Estimates, from a fitted model

For each compound: ML-estimated enthalpy of formation [eV/atom]; ML-estimated bulk modulus [GPa]
BCs3H6 -0.36 12
K6O18SbV2 -1.44 29
Zn1.55Ti0.45N2 -0.51 160
Pd6Pt3Sc4Sn3 -0.96 140
Y0.85Bi0.15TaO4 -3.37 170
H2MgO5Se -1.51 48
RuC3 0.36 240
EuPd4 -0.49 130
SrP2H12 -0.09 13
MoSO4 -1.56 27
CMn2 -0.11 180
LiTi3O6 -3.16 120
Ag5Pb8 0.04 51
Cl3FeHNa3O14 -0.80 31
AuCs3Se2 -1.10 14
Al2Ni -0.47 120
Al3Nb5 -0.30 170
MgPt4Yb -0.83 170
AgFe 0.25 110
MnP2S5Tl2 -0.49 29
OW2 -0.60 320
O4TeZn -1.38 160
InLuO3 [Pnma] -2.89 170
GaSn -0.02 51
Cl16Ge7 -0.94 14
NaGaH2CO5 -1.71 49
Nb6Ni -0.06 190
I3Sc -1.40 14
Br5FeLa -1.64 24
ScAl0.89Zn2.11 -0.47 90
K2BaO2 -1.94 40
BrNiTi2 -0.73 90